Estimated by a model fitted to DFT

1. ZnTe in F-43m, As on Te's site next to Cl on Te's site: ML-predicted HSE06 binding energy E_b for E_F = E_v + E_g/2 (positive = bound) 0.46 eV